A fitted model's guesses for possibly hypothetical materials (not calculations):

When Ag migration by the interstitial mechanism in BaTbAgTe3 (Cmcm) (charge: 1, path: the easiest) is calculated with ML-r2SCAN+rVV10 on a learned potential's paths, the E$_{mig}$ is 0.74 eV.

When migration of the hydrogen vacancy in monoclinic UHBr$_2$NO$_{11}$ (P2$_1$) (ion charge: 1, path: the easiest) is calculated with ML-r2SCAN on a learned potential's paths, the E$_{mig}$ is 1.14 eV.

We ran ML-r2SCAN on a learned potential's paths on migration of the lanthanum vacancy in cubic SrLa$_2$V$_2$Pb$_2$O$_{13}$ (Fd$\bar{3}$m) (ion charge: 3, path: the easiest) and found that its E$_{mig}$ is 2.70 eV.

When Pd interstitial migration in TbPd2Si (Pnma, no. 62) (path: the easiest) is calculated with ML-r2SCAN on a learned potential's paths, the E$_{mig}$ is 0.29 eV.

We ran ML-r2SCAN on a learned potential's paths on migration of the rhenium vacancy in trigonal Re$_2$B (P$\bar{3}$1m) (path: the easiest) and found that its E$_{mig}$ is 2.82 eV.

When migration of the mercury vacancy in orthorhombic Hg$_2$CdF$_6$ (Cmce) (ion charge: 1, path: the easiest) is calculated with ML-r2SCAN on a learned potential's paths, the E$_{mig}$ is 1.04 eV.

When interstitial aluminum diffusion in tetragonal Y$_3$AlTe$_6$ (I4$_1$/amd) (ion charge: 1, path: the easiest) is calculated with ML-HSE06 on a learned potential's paths, the E$_{mig}$ is 0.83 eV.

We ran ML-r2SCAN on a learned potential's paths on interstitial copper diffusion in orthorhombic SrCuScS$_3$ (Cmcm) (ion charge: 1, path: the easiest) and found that its E$_{mig}$ is 0.42 eV.

We ran ML-r2SCAN on a learned potential's paths on Hf migration by the vacancy mechanism in AlHf2TaN4 (P63mc) (path: the easiest) and found that its E$_{mig}$ is 3.16 eV.

When migration of the nitrogen vacancy in tetragonal HfWN (P4/nmm) (path: the easiest) is calculated with ML-r2SCAN on a learned potential's paths, the E$_{mig}$ is 3.05 eV.

We ran ML-r2SCAN on a learned potential's paths on interstitial nitrogen diffusion in monoclinic Sc$_2$Hf$_2$N$_3$ (C2/m) (path: the easiest) and found that its E$_{mig}$ is 1.51 eV.

When migration of the oxygen vacancy in orthorhombic TiIr$_3$O$_8$ (Immm) (path: the easiest) is calculated with ML-r2SCAN on a learned potential's paths, the E$_{mig}$ is 2.56 eV.

We ran ML-r2SCAN on a learned potential's paths on migration of the selenium vacancy in tetragonal Al$_8$Se (I4/mmm) (path: the easiest) and found that its E$_{mig}$ is 1.37 eV.

We ran ML-r2SCAN on a learned potential's paths on migration of the strontium vacancy in orthorhombic SrLa$_2$O$_4$ (Pnma) (ion charge: 2, path: the easiest) and found that its E$_{mig}$ is 0.84 eV.

When interstitial indium diffusion in cubic indium arsenide (InAs) (F$\bar{4}$3m) (ion charge: 3, path: the easiest) is calculated with ML-r2SCAN+rVV10 on a learned potential's paths, the E$_{mig}$ is 0.74 eV.

We ran ML-r2SCAN+rVV10 on a learned potential's paths on migration of the arsenic vacancy in monoclinic Ca$_3$Al$_2$As$_4$ (C2/c) (ion charge: -3, path: the easiest) and found that its E$_{mig}$ is 0.92 eV.

We ran ML-r2SCAN on a learned potential's paths on Se migration by the vacancy mechanism in PbSe2 (Pbcn) (path: the easiest) and found that its E$_{mig}$ is 0.53 eV.

When migration of the lithium vacancy in rhombohedral lithium tantalate (LiTaO$_3$) (R3c) (ion charge: 1, path: the easiest) is calculated with ML-r2SCAN on a learned potential's paths, the E$_{mig}$ is 1.40 eV.

We ran ML-r2SCAN on a learned potential's paths on N migration by the vacancy mechanism in TiV2CN2 (P63/mmc) (path: the easiest) and found that its E$_{mig}$ is 3.33 eV.

When interstitial selenium diffusion in tetragonal Cr$_5$InSe (P4/mmm) (path: the easiest) is calculated with ML-r2SCAN on a learned potential's paths, the E$_{mig}$ is 0.83 eV.

When Sr migration by the vacancy mechanism in Sr6RhCu (P-31c) (path: the easiest) is calculated with ML-r2SCAN on a learned potential's paths, the E$_{mig}$ is 0.43 eV.

When interstitial nickel diffusion in tetragonal nickel(II) fluoride (NiF$_2$) (P4$_2$/mnm) (ion charge: 2, path: the easiest) is calculated with ML-r2SCAN on a learned potential's paths, the E$_{mig}$ is 0.95 eV.

When migration of the boron vacancy in orthorhombic ThMgB$_{31}$RuN$_{34}$ (Imm2) (ion charge: 1, path: the easiest) is calculated with ML-r2SCAN+rVV10 on a learned potential's paths, the E$_{mig}$ is 2.66 eV.

When interstitial silicon diffusion in orthorhombic Zr$_3$Ge$_2$Si$_3$ (Cmcm) (path: the easiest) is calculated with ML-r2SCAN on a learned potential's paths, the E$_{mig}$ is 0.73 eV.

We ran ML-HSE06 on a learned potential's paths on migration of the oxygen vacancy in tetragonal Sr$_8$ZrHf$_7$O$_{24}$ (I4mm) (ion charge: -2, path: the easiest) and found that its E$_{mig}$ is 0.73 eV.

We ran ML-r2SCAN+rVV10 on a learned potential's paths on interstitial selenium diffusion in trigonal TaCrSnRu$_2$Se$_8$ (P$\bar{3}$1m) (path: the easiest) and found that its E$_{mig}$ is 0.50 eV.

When migration of the tin vacancy in orthorhombic Ca$_3$Sn$_2$O$_7$ (Cmcm) (ion charge: 1, path: the easiest) is calculated with ML-HSE06 on a learned potential's paths, the E$_{mig}$ is 1.97 eV.

When migration of the fluorine vacancy in trigonal fluorine (F) (P3$_1$21) (path: the easiest) is calculated with ML-r2SCAN+rVV10 on a learned potential's paths, the E$_{mig}$ is 0.35 eV.

We ran ML-r2SCAN on a learned potential's paths on migration of the strontium vacancy in monoclinic strontium chromate (ion charge: 2, path: the easiest) and found that its E$_{mig}$ is 1.90 eV.

When Sb migration by the interstitial mechanism in CaThSb2 (R-3m) (path: the easiest) is calculated with ML-r2SCAN+rVV10 on a learned potential's paths, the E$_{mig}$ is 0.53 eV.

We ran ML-r2SCAN on a learned potential's paths on migration of the nitrogen vacancy in rhombohedral Y$_4$CN (R$\bar{3}$m) (path: the easiest) and found that its E$_{mig}$ is 2.63 eV.

We ran ML-HSE06 on a learned potential's paths on Cu migration by the vacancy mechanism in CuZr2O5 (P21) (charge: 3, path: the easiest) and found that its E$_{mig}$ is 1.34 eV.